We used a machine-learned model to estimate what the named method would give for every value below; these are not calculations or measurements. Some random noise has been added.

With the ML-HSE06 functional, the neutral-interstitial binding energy for a single H interstitial held at a vacant site bordered by three In in substitutional positions in diamond cubic Si (Fd-3m) works out to about 1.8 eV.
For a system consisting of substitutional As on the S site neighboring substitutional N on the S site in 2H-molybdenum disulfide (P6₃/mmc, no. 194), the ML-HSE06 binding energy (positive if they attract) (between neutral defects) is 0.2 eV.
The ML-r2SCAN value of the dopant segregation energy (best interface site relative to the semiconductor interior, negative if the interface is preferred) for the Sb_Si substitutional defect at the plane of contact between VN (rock salt) and Si(110) (remark: an idealized interface) is -0.47 eV.
Checked the ML-r2SCAN+rVV10 relaxed film-substrate work of separation for N-terminated ε-Fe2N-type Ta2N(-12-11) covered first with 4.9 P atoms per square nanometre and then with Sr(111) (remark: this method has passed no lab check, and failed one on pairs that react) and got 1.8 J/m^2.
The predicted segregation energy per dopant atom for a substitutional Te atom at the Ge(001) face beneath a layer of NiSi2 (fluorite type) (remark: an idealized interface), using ML-r2SCAN, is -1.8 eV.
Checked the ML-r2SCAN interface segregation energy for the N_i defect at an interface site in the Li/Si(001) stack (remark: an idealized interface) and got -1.96 eV.
For reference, the ML-r2SCAN relaxed film-substrate work of separation for an overlayer of Cu(111) on Sc-terminated aluminium diboride-type ScB2(0001) with an amount of O equivalent to 1/4 ML at the buried interface (remark: not checked against measurements) is 1.6 J/m^2.
Checked the ML-r2SCAN segregation energy (dopant energy at the best interface site minus that inside the semiconductor) for interstitial Mo at the interface that Si3Ge(001) forms with a-Sc2O3 (remark: an idealized interface; a learned potential made the glass) and got about -0.1 eV.
System: the Ti2Pd/Ge(110) interface with Co at an interstitial site (remark: an idealized interface); functional: ML-r2SCAN; segregation energy (negative when the best interface site is more stable than a site inside the semiconductor): -3.0 eV.
For the segregation energy (energy change on moving the dopant from inside the semiconductor to its most stable interface site) of one Mn atom in an interstitial position at the boundary between Si(110) and a film of Au (remark: an idealized interface), ML-r2SCAN yields -1.17 eV.
If you need the association energy (isolated defects minus complex) for neutral defects for V_S–Au_W in 2H-WS2 (P6_3/mmc), ML-HSE06 gives 1.78 eV.
The best-site segregation energy (interface minus semiconductor interior) obtained with ML-r2SCAN for an interface between Re (hcp) and Si(001) containing one Na atom in an interstitial position (remark: an idealized interface) is -1.2 eV.
This section concerns a single C interstitial at the boundary between Si(001) and a film of a-Sc0.8Y0.2O1.5 (remark: an idealized interface; a learned potential made the glass), whose energy of segregation (dopant at the optimal interface site minus dopant in the semiconductor) in ML-r2SCAN is -1.7 eV.
This section concerns Au on Ga's site next to N on As's site in CuAu-I ordered InGaAs2 (P-4m2, an ordered alloy), whose binding energy of the complex (energy cost of separating the pair) for neutral pair from neutral constituents in ML-HSE06 is 0.13 eV.
